Machine-learning estimates, not calculations

[ML-estimated r2SCAN+rVV10] Nb₃S₄(10-10)/BaF₂(110) stack (remark: this method failed a lab check: work of separation): work of separation = 0.88 J/m²
[ML-estimated r2SCAN+rVV10] MgCO₃(10-14)/CaGa₄O₇(20-1) stack: work of separation = 0.65 J/m²
[ML-estimated r2SCAN+rVV10] P63/mmc Ti2InN(0001) on R-3m RbYS2(0001) (remark: this method failed a lab check: work of separation): work of separation = 0.29 J/m²
[ML-estimated r2SCAN+rVV10] Zr(0001)/CaMg₂N₂(10-11) stack (remark: this method failed a lab check: work of separation): work of separation = 1.51 J/m²
[ML-estimated r2SCAN+rVV10] P₂O₅(100)/RbLuS₂(10-14) stack: work of separation = 0.38 J/m²
[ML-estimated r2SCAN+rVV10] VP(10-10)/CdGeAs₂(101) stack (remark: this method failed a lab check: work of separation): work of separation = 1.03 J/m²
[ML-estimated r2SCAN+rVV10] Fe₂B(001)/Th(110) stack: work of separation = 3.93 J/m²
[ML-estimated r2SCAN+rVV10] bcc W(110)/GdTaO₄(001) stack (remark: this method failed a lab check: work of separation): work of separation = 1.86 J/m²
[ML-estimated r2SCAN+rVV10] Fm-3m NaBr(100) on P-3m1 SrZn2As2(10-11): work of separation = 0.44 J/m²
[ML-estimated r2SCAN+rVV10] NiB(111)/TaTe₂(20-1) stack: work of separation = 0.7 J/m²
[ML-estimated r2SCAN+rVV10] Cu₂SiSe₃(010)/InSb(110) stack: work of separation = 0.57 J/m²
[ML-estimated r2SCAN+rVV10] I4/m Ti5Se4(110) on P212121 Ag2SiO3(001) (remark: this method failed a lab check: work of separation): work of separation = 1.45 J/m²
[ML-estimated r2SCAN+rVV10] Fm-3m LaBi(100) on P-3m1 SiTe2(0001): work of separation = 0.88 J/m²
[ML-estimated r2SCAN+rVV10] I41/a CaWO4(101) on P63/mmc LiO(0001): work of separation = 1.16 J/m²
[ML-estimated r2SCAN+rVV10] In(110)/RuGa₂(001) stack (remark: this method failed a lab check: work of separation): work of separation = 1.99 J/m²
[ML-estimated r2SCAN+rVV10] Cmcm Pd3S(001) on P-421c Pd4S(110): work of separation = 2.99 J/m²